formula  symmetry  method  conduction spin splitting coefficient α [eV Å]
triclinic Sr4PH5  P-1  ML-r2SCAN + spin-orbit coupling  0.000